Machine-learning estimates, not calculations

Zr(0001) on TiAl-ended Ti3AlN(111) (antiperovskite structure) / estimated r²SCAN+rVV10 (remark: this method has passed no lab check, and failed one on pairs that react) / work of separation 3.86 J/m²